# Machine-learning estimates for real and hypothetical materials

[ML-r²SCAN] Zr₂Hf₂Rh (space group P4₂/mnm): resistivity times mean free path along best axis = 14.1 ×10⁻¹⁶ Ω m²
[ML-r²SCAN] Sc₂CoPt (space group P4/mmm): resistivity times mean free path along best axis = 11.5 ×10⁻¹⁶ Ω m²
[ML-r²SCAN] Al₂CP (space group P6₃/mmc): resistivity times mean free path along best axis = 11.9 ×10⁻¹⁶ Ω m²
[ML-r²SCAN+rVV10] Ba₇TiHg₉Bi₇Sb₇ (space group P-3m1): resistivity times mean free path along best axis = 51.7 ×10⁻¹⁶ Ω m²
[ML-r²SCAN] La₂TiRh₄Si₃ (space group Amm2): resistivity times mean free path along best axis = 15.3 ×10⁻¹⁶ Ω m²
[ML-r²SCAN] Ir₂PbSn (space group I4/mmm): resistivity times mean free path along best axis = 9.4 ×10⁻¹⁶ Ω m²
[ML-r²SCAN] Cu₃Ni₄In (space group C2/m): resistivity times mean free path along best axis = 8.5 ×10⁻¹⁶ Ω m²
[ML-r²SCAN] La₂RuRh₃Sn₄ (space group P-4m2): resistivity times mean free path along best axis = 14.0 ×10⁻¹⁶ Ω m²
[ML-r²SCAN] Sr₂Mg₂Zn₃ (space group C2/m): resistivity times mean free path along best axis = 13.5 ×10⁻¹⁶ Ω m²
[ML-r²SCAN] MoCu₃Al₄ (space group P4/mmm): resistivity times mean free path along best axis = 13.3 ×10⁻¹⁶ Ω m²
[ML-r²SCAN] Ag₃Au₇Ge₄ (space group C2/m): resistivity times mean free path along best axis = 14.2 ×10⁻¹⁶ Ω m²
[ML-r²SCAN] YCu₄Si₃ (space group P4/mmm): resistivity times mean free path along best axis = 11.0 ×10⁻¹⁶ Ω m²
[ML-r²SCAN] V₅Nb₂W (space group Pbam): resistivity times mean free path along best axis = 6.64 ×10⁻¹⁶ Ω m²
[ML-r²SCAN] Al₂Au₉Ga (space group P2₁/c): resistivity times mean free path along best axis = 13.5 ×10⁻¹⁶ Ω m²
[ML-r²SCAN+rVV10] La₄Mg₃Ti₂Sb₁₀P₅ (space group P-4m2): resistivity times mean free path along best axis = 24.9 ×10⁻¹⁶ Ω m²
[ML-r²SCAN+U] Ba₃Ta₂O₇ (space group I4/mmm): resistivity times mean free path along best axis = 17.5 ×10⁻¹⁶ Ω m²
[ML-r²SCAN] Ca2La2Ga (space group C2/c): resistivity times mean free path along best axis = 32.7 ×10⁻¹⁶ Ω m²
[ML-r²SCAN] Sr₂ScTiO₆ (space group C2/m): resistivity times mean free path along best axis = 25.9 ×10⁻¹⁶ Ω m²
[ML-r²SCAN] Rh₂AsZn₉ (space group P4/mmm): resistivity times mean free path along best axis = 11.3 ×10⁻¹⁶ Ω m²
[ML-r²SCAN] V₆CrIr₃Pt₃Au (space group R-3m): resistivity times mean free path along best axis = 12.4 ×10⁻¹⁶ Ω m²
[ML-r²SCAN] Sc₈Mn₂PHPt₂ (space group P4/mmm): resistivity times mean free path along best axis = 21.3 ×10⁻¹⁶ Ω m²
[ML-r²SCAN] LuMnRuSb2 (space group I-4m2): resistivity times mean free path along best axis = 23.5 ×10⁻¹⁶ Ω m²
[ML-r²SCAN+rVV10] NaPaGa₄Cu₃As₂Se₇ (space group Cmcm): resistivity times mean free path along best axis = 88 ×10⁻¹⁶ Ω m²
[ML-r²SCAN] Y₁₄In₆P₁₂Ir₁₅Pt₂ (space group C2/m): resistivity times mean free path along best axis = 20.9 ×10⁻¹⁶ Ω m²
[ML-r²SCAN] Ba2Mg3Pt2Pd (space group Cm): resistivity times mean free path along best axis = 20.1 ×10⁻¹⁶ Ω m²
[ML-r²SCAN+rVV10] Ba₃Bi₆AsPt₂ (space group P6mm): resistivity times mean free path along best axis = 30.8 ×10⁻¹⁶ Ω m²
[ML-r²SCAN] La₃Ru₂Ge₇ (space group Cmmm): resistivity times mean free path along best axis = 16.2 ×10⁻¹⁶ Ω m²
[ML-r²SCAN] Sc₃Zn₂Au₃ (space group P6₃/mcm): resistivity times mean free path along best axis = 13.8 ×10⁻¹⁶ Ω m²
[ML-r²SCAN] MgFeCAs (space group P6₃mc): resistivity times mean free path along best axis = 26.0 ×10⁻¹⁶ Ω m²
[ML-r²SCAN] NaZr₃Cu₉B₁₂Mo₆ (space group Cm): resistivity times mean free path along best axis = 15.5 ×10⁻¹⁶ Ω m²
[ML-r²SCAN] BaMg₄Ag (space group Pmma): resistivity times mean free path along best axis = 13.4 ×10⁻¹⁶ Ω m²
[ML-r²SCAN] Pt₂Au₄Sc (space group I4/mmm): resistivity times mean free path along best axis = 11.9 ×10⁻¹⁶ Ω m²